1. monoclinic In$_{2}$Ti$_{6}$O$_{13}$ (space group C2/m, #12): ML-r²SCAN+U and HSE06 static dielectric constant 47.6
2. orthorhombic Sc$_{3}$TaO$_{7}$ (space group C222$_{1}$, #20): ML-r²SCAN static dielectric constant 30.4
3. triclinic Si$_{2}$PoO$_{6}$ (space group P$\bar{1}$, #2): ML-HSE06 static dielectric constant 10.7
4. monoclinic BiHgSbS$_{4}$ (space group P2$_{1}$, #4): ML-HSE06 static dielectric constant 30.4
5. orthorhombic PrZr$_{2}$F$_{11}$ (space group Ibam, #72): ML-r²SCAN static dielectric constant 8.4
6. rhombohedral Zn$_{2}$Mo$_{3}$O$_{8}$ (space group R$\bar{3}$m, #166): ML-r²SCAN static dielectric constant 14.9
7. orthorhombic ordered Rb$_{0.5}$Li$_{0.5}$YO$_{2}$ (space group Cmcm, #63): ML-r²SCAN+U and HSE06 static dielectric constant 13.5
8. rhombohedral AuGaO$_{2}$ (space group R$\bar{3}$m, #166): ML-r²SCAN static dielectric constant 12.2